Compound	Symmetry	System	Functional	Result
Cu4ZnP10	R3m	(0001) facet	ML-RPBE	energy of nitrogen adsorption with the revised Perdew–Burke–Ernzerhof (RPBE) functional 0.94 eV
Pr2Cu5Al5	Pmmm	(010) facet	ML-RPBE	E_ads of OH (RPBE) -1.74 eV